Output of a DFT surrogate for known or invented materials

Formula & Symmetry & Method & Remark & Result \\
\hline
(201) orthorhombic Nb$_8$EuO$_{14}$ surface & Pbam & ML-r2SCAN+rVV10 & - & WF 4.05 eV \\
KMnO₅Y₂ & Immm & ML-r²SCAN & - & static dielectric constant ε$_0$ 18.7 \\
1L PdSe$_2$ in contact with NiSi$_2$(111) & - & ML-r2SCAN+rVV10 with HSE06 band edges & this method failed a lab check & Schottky barrier height for electrons 0.98 eV \\
monoclinic ZnPt$_3$Ga$_4$ & C2/m & ML-r²SCAN & - & plasma energy ħω_p 5.67 eV \\